Estimates for ideal, clean interfaces

| compound | theory | remark | W_sep [J m⁻²] |
|---|---|---|---|
| Pnnm RuP2(101) on P63/mmc AgAlO2(10-10) | ML-r²SCAN+rVV10 | - | 1.3 |
| P6222 NbGe2(0001) on Fm-3m La(111) | ML-r²SCAN+rVV10 | - | 2.8 |
| orthorhombic Bi2GeO5(110)/NaCl-type KH(100) | ML-r²SCAN+rVV10 | - | 0.6 |
| A15 Nb3Te(100)/orthorhombic Rh2O3(100) | ML-r²SCAN+rVV10 | this method failed a lab check: work of separation | 4.6 |
| body-centered cubic V(111)/cubic CoSi2(110) | ML-r²SCAN+rVV10 | - | 4.6 |
| hexagonal Sc5Ge3(0001)/rhombohedral KPrTe2(0001) | ML-r²SCAN+rVV10 | this method failed a lab check: work of separation | 0.7 |
| P4/mmm Ba2Nb5O9(001) on P-3m1 PtS2(0001) | ML-r²SCAN+rVV10 | this method failed a lab check: work of separation | 1.3 |
| body-centered cubic Nb(111)/orthorhombic LaRh(001) | ML-r²SCAN+rVV10 | - | 3.1 |
| hexagonal Zr5Ge3(10-10)/tetragonal AlInP2(001) [zincblende (100)] | ML-r²SCAN+rVV10 | this method failed a lab check: work of separation | 2.6 |
| Pm-3m LaPd3(110) on R-3m Ba3Nb2O8(0001) | ML-r²SCAN+rVV10 | this method failed a lab check: work of separation | 1 |
| orthorhombic SrCaGe(100)/rhombohedral CdCl2(0001) | ML-r²SCAN+rVV10 | - | 0.4 |
| tetragonal CoPt(101)/rhombohedral NaN3(11-20) | ML-r²SCAN+rVV10 | this method failed a lab check: work of separation | 0.6 |
| tetragonal FePt(001)/orthorhombic Cu3Ge(001) | ML-r²SCAN+rVV10 | - | 3.5 |
| I4/mcm Ta5Si3(211) on Pm-3m YbHg(110) | ML-r²SCAN+rVV10 | - | 2.3 |
| tetragonal Hf5Te4(110)/hexagonal Zn(0001) | ML-r²SCAN+rVV10 | - | 1 |
| cubic Laves phase MgCu2(100)/corundum-type Cr2O3(10-11) | ML-r²SCAN+rVV10 | this method failed a lab check: work of separation | 2.8 |
| R-3m PdCoO2(0001) on Fddd TiGe2(111) | ML-r²SCAN+rVV10 | - | 4 |
| Fm-3m ThN(100) on C2/c BiVO4(010) | ML-r²SCAN+rVV10 | this method failed a lab check: work of separation | 2.5 |
| cubic RuAl(100)/rhombohedral Ca2AsI(0001) | ML-r²SCAN+rVV10 | this method failed a lab check: work of separation | 1 |
| orthorhombic Nb3B4(101)/cotunnite-type BaH2(011) | ML-r²SCAN+rVV10 | this method failed a lab check: work of separation | 1.8 |
| monoclinic TaAs2(20-1)/cubic Co2MnSi(111) | ML-r²SCAN+rVV10 | - | 3.1 |
| Pm-3m TbMg(110) on Pa-3 MgSe2(110) | ML-r²SCAN+rVV10 | this method failed a lab check: work of separation | 2.6 |
| Pb(111) on GaN(10−10) (wurtzite structure) | ML-r²SCAN+rVV10 | this method failed its lab check | 1 |
| full-Heusler Co2MnSn(111)/rhombohedral NiS(11-20) | ML-r²SCAN+rVV10 | - | 2.9 |
| Fm-3m NdTe(100) on R-3m NaYS2(10-14) | ML-r²SCAN+rVV10 | this method failed a lab check: work of separation | 0.5 |
| Pmn21 TaIrTe4(001) on R-3m Bi2GeTe4(0001) | ML-r²SCAN+rVV10 | this method failed a lab check: work of separation | 0.3 |
| CsCl-type YAg(111)/cubic FeNi3(111) | ML-r²SCAN+rVV10 | - | 3.2 |
| tetragonal TiGa3(112)/cubic MgPd(110) | ML-r²SCAN+rVV10 | - | 2.4 |
| monoclinic Nb2Se(001)/rhombohedral MgAl2Se4(0001) | ML-r²SCAN+rVV10 | this method failed a lab check: work of separation | 0.4 |
| P6/mmm LaCu2(0001) on Pbca HfO2(010) | ML-r²SCAN+rVV10 | this method failed a lab check: work of separation | 1.9 |
| Si2N2O(110) (sinoite structure)/Li(110) interface | ML-r²SCAN+rVV10 | this method failed its lab check | 2.4 |
| hexagonal TiB2(10-12)/orthorhombic Zn2SnO4(001) [spinel (100)] | ML-r²SCAN+rVV10 | this method failed a lab check: work of separation | 3 |